ML estimates for possibly hypothetical materials (not first-principles results).

the PbHfO3/Ca0.5Pb0.5SnO3 heterojunction, strained to LaInO3 (001) was studied in an ML model of a dielectric-dependent hybrid + SOC (remark: this method failed a lab check), where its band offset CBM(Ca0.5Pb0.5SnO3) − CBM(PbHfO3) equals -0.50 eV.

Within an ML model of a dielectric-dependent hybrid + SOC, the LaAl0.75Y0.25O3/KNbO3 heterojunction, strained to GdScO3 (001) (remark: this method failed a lab check) is found to have a band offset CBM(KNbO3) − CBM(LaAl0.75Y0.25O3) of -3.30 eV.

the PbTiO3/BaTi0.25Ge0.75O3 heterojunction, strained to SrZr0.75Hf0.25O3 (001) was studied in an ML model of a dielectric-dependent hybrid + SOC (remark: this method failed a lab check), where its band offset CBM(BaTi0.25Ge0.75O3) − CBM(PbTiO3) equals -0.42 eV.

Within an ML model of a dielectric-dependent hybrid + SOC, the KTa0.5Sb0.5O3/Ba0.5Sr0.5HfO3 heterojunction, strained to NdScO3 (001) (remark: this method failed a lab check) is found to have a band offset CBM(Ba0.5Sr0.5HfO3) − CBM(KTa0.5Sb0.5O3) of 1.30 eV.

Within an ML model of a dielectric-dependent hybrid + SOC, the SrSnO3/PbHfO3 heterojunction, strained to LSAT (001) (remark: this method failed a lab check) is found to have a band offset CBM(PbHfO3) − CBM(SrSnO3) of -0.16 eV.

Within an ML model of a dielectric-dependent hybrid + SOC, the β-(Al0.25Ga0.75)2O3/β-AlIn0.5Ga0.5O3 heterojunction, strained to β-Al1.5In0.25Ga0.25O3 (010) (remark: this method failed a lab check) is found to have a band offset CBM(β-AlIn0.5Ga0.5O3) − CBM(β-Al0.5Ga1.5O3) of -0.53 eV.

Within an ML model of a dielectric-dependent hybrid + SOC, the BiAl0.75Lu0.25O3/KTa0.75Sb0.25O3 heterojunction, strained to Ba0.5Sr0.5TiO3 (001) (remark: this method failed a lab check) is found to have a band offset CBM(KTa0.75Sb0.25O3) − CBM(BiAl0.75Lu0.25O3) of 0.32 eV.

the Ba0.5Pb0.5SnO3/Sr0.5Pb0.5ZrO3 heterojunction, strained to PbHfO3 (001) was studied in an ML model of a dielectric-dependent hybrid + SOC (remark: this method failed a lab check), where its band offset CBM(Sr0.5Pb0.5ZrO3) − CBM(Ba0.5Pb0.5SnO3) equals 2.16 eV.

Within an ML model of a dielectric-dependent hybrid + SOC, the Sr0.5Pb0.5Zr0.25Ti0.75O3/SrSnO3 heterojunction, strained to Ba0.5Pb0.5TiO3 (001) (remark: this method failed a lab check) is found to have a band offset CBM(SrSnO3) − CBM(Sr0.5Pb0.5Zr0.25Ti0.75O3) of 0.20 eV.

Within an ML model of a dielectric-dependent hybrid + SOC, the β-(Al0.25Ga0.75)2O3/β-Al0.5In0.5GaO3 heterojunction, strained to β-Al1.25In0.25Ga0.5O3 (−201) (remark: this method failed a lab check) is found to have a band offset CBM(β-Al0.5In0.5GaO3) − CBM(β-Al0.5Ga1.5O3) of -0.29 eV.

Within an ML model of a dielectric-dependent hybrid + SOC, the β-(In0.125Ga0.875)2O3/β-AlGaO3 heterojunction, strained to β-Al0.75In0.5Ga0.75O3 (010) (remark: this method failed a lab check) is found to have a band offset CBM(β-AlGaO3) − CBM(β-In0.25Ga1.75O3) of 1.21 eV.

the Ba0.5Pb0.5TiO3/PbGeO3 heterojunction, strained to SrTiO3 (001) was studied in an ML model of a dielectric-dependent hybrid + SOC (remark: this method failed a lab check), where its band offset CBM(PbGeO3) − CBM(Ba0.5Pb0.5TiO3) equals -1.80 eV.

Within an ML model of a dielectric-dependent hybrid + SOC, β-Al0.5In0.25Ga1.25O3/β-Al1.25In0.25Ga0.5O3 on β-Ga2O3(001) (remark: this method failed a lab check) is found to have a band offset CBM(β-Al1.25In0.25Ga0.5O3) − CBM(β-Al0.5In0.25Ga1.25O3) of 0.47 eV.

Within an ML model of a dielectric-dependent hybrid + SOC, the NaTaO3/LaGaO3 heterojunction, strained to SrTiO3 (001) (remark: this method failed a lab check) is found to have a band offset CBM(LaGaO3) − CBM(NaTaO3) of 1.57 eV.

the PbSn0.5Ti0.5O3/Sr0.5Ca0.5Sn0.25Ti0.75O3 heterojunction, strained to KNbO3 (001) was studied in an ML model of a dielectric-dependent hybrid + SOC (remark: this method failed a lab check), where its band offset CBM(Sr0.5Ca0.5Sn0.25Ti0.75O3) − CBM(PbSn0.5Ti0.5O3) equals -0.18 eV.

β-Al0.5Ga1.5O3/β-Al0.75In0.25GaO3 on β-Al0.25Ga1.75O3(010) was studied in an ML model of a dielectric-dependent hybrid + SOC (remark: this method failed a lab check), where its band offset CBM(β-Al0.75In0.25GaO3) − CBM(β-Al0.5Ga1.5O3) equals 0.02 eV.

Within an ML model of a dielectric-dependent hybrid + SOC, the BaTiO3/YGaO3 heterojunction, strained to LaScO3 (001) (remark: this method failed a lab check) is found to have a band offset CBM(YGaO3) − CBM(BaTiO3) of 1.92 eV.

Within an ML model of a dielectric-dependent hybrid + SOC, PbZr0.75Hf0.25O3/Ba0.5Sr0.5Hf0.75Ti0.25O3 on Ca0.5Pb0.5HfO3(001) (remark: this method failed a lab check) is found to have a band offset CBM(Ba0.5Sr0.5Hf0.75Ti0.25O3) − CBM(PbZr0.75Hf0.25O3) of 0.26 eV.

the β-(In0.25Ga0.75)2O3/β-Al0.25In0.5Ga1.25O3 heterojunction, strained to β-Al0.25In0.25Ga1.5O3 (−201) was studied in an ML model of a dielectric-dependent hybrid + SOC (remark: this method failed a lab check), where its band offset CBM(β-Al0.25In0.5Ga1.25O3) − CBM(β-In0.5Ga1.5O3) equals 0.13 eV.

BiAl0.5Sc0.5O3/SrHf0.75Sn0.25O3 on SrSn0.75Ti0.25O3(001) was studied in an ML model of a dielectric-dependent hybrid + SOC (remark: this method failed a lab check), where its band offset CBM(SrHf0.75Sn0.25O3) − CBM(BiAl0.5Sc0.5O3) equals 2.28 eV.

the β-Al0.75In0.25GaO3/β-Al0.5In0.25Ga1.25O3 heterojunction, strained to β-In0.5Ga1.5O3 (010) was studied in an ML model of a dielectric-dependent hybrid + SOC (remark: this method failed a lab check), where its band offset CBM(β-Al0.5In0.25Ga1.25O3) − CBM(β-Al0.75In0.25GaO3) equals -0.26 eV.

the BiGaO3/NaSbO3 heterojunction, strained to NaTaO3 (001) was studied in an ML model of a dielectric-dependent hybrid + SOC (remark: this method failed a lab check), where its band offset CBM(NaSbO3) − CBM(BiGaO3) equals -1.53 eV.

β-In0.25Ga1.75O3/β-Al0.75Ga1.25O3 on β-Al0.5Ga1.5O3(−201) was studied in an ML model of a dielectric-dependent hybrid + SOC (remark: this method failed a lab check), where its band offset CBM(β-Al0.75Ga1.25O3) − CBM(β-In0.25Ga1.75O3) equals 0.68 eV.

the Ba0.5Sr0.5HfO3/PbHfO3 heterojunction, strained to SrTiO3 (001) was studied in an ML model of a dielectric-dependent hybrid + SOC (remark: this method failed a lab check), where its band offset CBM(PbHfO3) − CBM(Ba0.5Sr0.5HfO3) equals -1.62 eV.

the KTa0.5Nb0.5O3/NaTa0.5Sb0.5O3 heterojunction, strained to NaSbO3 (001) was studied in an ML model of a dielectric-dependent hybrid + SOC (remark: this method failed a lab check), where its band offset CBM(NaTa0.5Sb0.5O3) − CBM(KTa0.5Nb0.5O3) equals 1.62 eV.

Within an ML model of a dielectric-dependent hybrid + SOC, the PbTiO3/AgTaO3 heterojunction, strained to SrZr0.25Hf0.75O3 (001) (remark: this method failed a lab check) is found to have a band offset CBM(AgTaO3) − CBM(PbTiO3) of 0.46 eV.

the β-Al0.25In0.25Ga1.5O3/β-(Al0.75Ga0.25)2O3 heterojunction, strained to β-Al0.5In0.25Ga1.25O3 (−201) was studied in an ML model of a dielectric-dependent hybrid + SOC (remark: this method failed a lab check), where its band offset CBM(β-Al1.5Ga0.5O3) − CBM(β-Al0.25In0.25Ga1.5O3) equals 1.03 eV.

Within an ML model of a dielectric-dependent hybrid + SOC, the LaAlO3/K0.5Ag0.5Ta0.75Sb0.25O3 heterojunction, strained to K0.5Na0.5NbO3 (001) (remark: this method failed a lab check) is found to have a band offset CBM(K0.5Ag0.5Ta0.75Sb0.25O3) − CBM(LaAlO3) of -1.49 eV.

Within an ML model of a dielectric-dependent hybrid + SOC, the β-(In0.25Ga0.75)2O3/β-(Al0.375Ga0.625)2O3 heterojunction, strained to β-Ga2O3 (−201) (remark: this method failed a lab check) is found to have a band offset CBM(β-Al0.75Ga1.25O3) − CBM(β-In0.5Ga1.5O3) of 0.76 eV.

the NaTa0.5Sb0.5O3/LaAlO3 heterojunction, strained to KTa0.75Sb0.25O3 (001) was studied in an ML model of a dielectric-dependent hybrid + SOC (remark: this method failed a lab check), where its band offset CBM(LaAlO3) − CBM(NaTa0.5Sb0.5O3) equals 0.82 eV.

Within an ML model of a dielectric-dependent hybrid + SOC, Ba0.5Pb0.5TiO3/NaSbO3 on PrScO3(001) (remark: this method failed a lab check) is found to have a band offset CBM(NaSbO3) − CBM(Ba0.5Pb0.5TiO3) of -1.17 eV.

Within an ML model of a dielectric-dependent hybrid + SOC, β-AlIn0.25Ga0.75O3/β-AlIn0.5Ga0.5O3 on β-Al0.25In0.25Ga1.5O3(−201) (remark: this method failed a lab check) is found to have a band offset CBM(β-AlIn0.5Ga0.5O3) − CBM(β-AlIn0.25Ga0.75O3) of -0.26 eV.